This document contains no calculations or measurements, only machine-learned estimates of what each named method would give. Some random noise has been added.

Evaluating the pairing energy (isolated defects minus complex) for neutral defects for a defect pair of a N-for-As substitution and an O-for-As substitution in cubic BAs (F-43m, #216) with estimated HSE gives 1.6 eV.
The estimated HSE data give the pair binding energy (positive = bound) for neutral defects for a Cr interstitial defect next to a N-site vacancy in boron nitride (F-43m) as 6.38 eV.
When the H_S-Si_S complex in molybdenite (molybdenum(IV) sulfide) (P63/mmc) is treated with estimated HSE, the binding energy (positive if they attract) (between neutral defects) is about 0.7 eV.
When Au at the W position next to As at the W position in 2H-tungsten disulfide (P63/mmc, No. 194) is treated with estimated HSE, the binding energy (positive if they attract) (between neutral defects) is 0.80 eV.
Next is the C_Mo substitutional defect and an added Nb atom on top of the layer side by side in ML MoSe2, where estimated HSE puts the neutral-pair binding energy (positive when the pair is more stable than its separate neutral parts) at about 5.7 eV.
Going by estimated HSE, the binding energy E_b (neutral defects, positive = bound) for a substitutional boron impurity at the cerium site paired with a substitutional antimony impurity at the oxygen site in fluorite CeO2 should be 4.09 eV.
Method: estimated HSE; property: defect-pair binding energy; structure: one vanadium atom in place of a host W atom and an adsorbed W atom side by side in ML WSe2 (remark: all defects neutral); value: 1.04 eV.
Result for a defect pair of a N-site vacancy and Ag on the Ga site in alpha-GaN, estimated HSE level, binding energy for neutral defects (isolated defects minus complex): 4.88 eV.
